Surrogate-model predictions

ML-estimated r²SCAN+rVV10 gives a cubic LiBr (100)/zircon-type NbBO4 (110) junction an interfacial work of separation of 0.45 J m⁻².
ML-estimated r²SCAN+rVV10 predicts that a hexagonal TaSi2 (10-11)/orthorhombic Nb2C (100) junction has an interfacial work of separation of 4.3 J m⁻².
ML-estimated r²SCAN+rVV10 predicts that a hexagonal Ti2AlC (0001)/cubic PbSe (100) junction (remark: this method failed a lab check: work of separation) has an interfacial work of separation of 3.13 J m⁻².
ML-estimated r²SCAN+rVV10 predicts that a rhombohedral CuRhO2 (10-14)/cubic Si (110) junction has an interfacial work of separation of 3.34 J m⁻².
ML-estimated r²SCAN+rVV10 gives an orthorhombic AuSn4 (010)/orthorhombic Ta5B6 (010) junction an interfacial work of separation of 2.18 J m⁻².
ML-estimated r²SCAN+rVV10 gives P-62m Pd2Ge(10-10) on P4/mmm NbRu(111) an interfacial work of separation of 3.87 J m⁻².
ML-estimated r²SCAN+rVV10 predicts that Pm-3m MgPd(111) on P21/c BaO2H2(001) (remark: this method failed a lab check: work of separation) has an interfacial work of separation of 1.06 J m⁻².
ML-estimated r²SCAN+rVV10 gives a rhombohedral NiS (11-20)/L-Mg2NF (101) junction (remark: this method failed a lab check: work of separation) an interfacial work of separation of 1.17 J m⁻².
ML-estimated r²SCAN+rVV10 gives a fcc Au (100)/rhombohedral LiPb (11-20) junction an interfacial work of separation of 1.99 J m⁻².
ML-estimated r²SCAN+rVV10 predicts that Y (0001)/SrSnO3 (001) (remark: this method failed a lab check: a work of adhesion's change between two substrates) has an interfacial work of separation of 4.36 J m⁻².
ML-estimated r²SCAN+rVV10 gives Au (001)/CoSi2 (111) (remark: this method has passed no lab check, and failed one on pairs that react) an interfacial work of separation of 2.69 J m⁻².
ML-estimated r²SCAN+rVV10 gives R-3c InF3(01-12) on P63/mmc BN(0001) an interfacial work of separation of 0.27 J m⁻².
ML-estimated r²SCAN+rVV10 predicts that a cubic Li2S (110)/rhombohedral KYS2 (10-14) junction has an interfacial work of separation of 0.75 J m⁻².
ML-estimated r²SCAN+rVV10 predicts that a B2 TiRe (111)/cubic Li2Te (111) junction (remark: this method failed a lab check: work of separation) has an interfacial work of separation of 1.7 J m⁻².
ML-estimated r²SCAN+rVV10 predicts that P63/mmc Ti3Al(0001) on R-3m B13C2(0001) has an interfacial work of separation of 5.24 J m⁻².
ML-estimated r²SCAN+rVV10 gives a rhombohedral NaInS2 (10-14)/cubic Li2S (110) junction an interfacial work of separation of 0.78 J m⁻².
ML-estimated r²SCAN+rVV10 predicts that Sn(100) on MgF2(101) (rutile structure) (remark: this method failed a lab check: a work of adhesion's change between two substrates) has an interfacial work of separation of 0.3 J m⁻².
ML-estimated r²SCAN+rVV10 gives a cubic TiC (100)/cubic BAs (100) junction (remark: this method failed a lab check: work of separation) an interfacial work of separation of 1.91 J m⁻².
ML-estimated r²SCAN+rVV10 predicts that Pm-3m HfRu(110) on P42/mnm SnO2(110) (remark: this method failed a lab check: work of separation) has an interfacial work of separation of 3.07 J m⁻².
ML-estimated r²SCAN+rVV10 gives Pnma NiGe(101) on I-42m Cu2CdGeSe4(001) (remark: this method failed a lab check: work of separation) an interfacial work of separation of 1.17 J m⁻².
ML-estimated r²SCAN+rVV10 predicts that a fcc Cu (110)/orthorhombic PdGe (101) junction has an interfacial work of separation of 2.87 J m⁻².
ML-estimated r²SCAN+rVV10 gives P3221 CaIr2P2(10-10) on I41/a CaWO4(112) an interfacial work of separation of 1.06 J m⁻².
ML-estimated r²SCAN+rVV10 predicts that a cubic LaRh2 (100)/cubic ZnS (100) junction (remark: this method failed a lab check: work of separation) has an interfacial work of separation of 2.49 J m⁻².
ML-estimated r²SCAN+rVV10 predicts that Fd-3m PrPt2(110) on Fm-3m Li2Te(110) (remark: this method failed a lab check: work of separation) has an interfacial work of separation of 1.13 J m⁻².
ML-estimated r²SCAN+rVV10 predicts that Pm-3m MgAu(111) on P6/mmm YSi2(11-20) has an interfacial work of separation of 1.74 J m⁻².
ML-estimated r²SCAN+rVV10 predicts that P21/m TaS3(10-2) on Fm-3m CaO(100) (remark: this method failed a lab check: work of separation) has an interfacial work of separation of 0.33 J m⁻².
ML-estimated r²SCAN+rVV10 gives a trigonal Ti6O (10-10)/cubic V3Sb (100) junction an interfacial work of separation of 4.48 J m⁻².
ML-estimated r²SCAN+rVV10 predicts that Pt (111)/GaN (11−20) (remark: this method failed its lab check) has an interfacial work of separation of 2.26 J m⁻².
ML-estimated r²SCAN+rVV10 gives Pd(111) on Mo-ended Mo3Si(001) (A15 structure) (remark: this method has passed no lab check, and failed one on pairs that react) an interfacial work of separation of 4.15 J m⁻².
ML-estimated r²SCAN+rVV10 predicts that a cubic CsHgF3 (100)/tetragonal CdZnTe2 (001) [zincblende (100)] junction has an interfacial work of separation of 1 J m⁻².
ML-estimated r²SCAN+rVV10 predicts that P63/mmc PtSb(10-10) on I-42d AgInS2(110) (remark: this method failed a lab check: work of separation) has an interfacial work of separation of 0.96 J m⁻².
ML-estimated r²SCAN+rVV10 predicts that a hexagonal ZrNi3 (0001)/rock-salt InTe (100) junction has an interfacial work of separation of 1.9 J m⁻².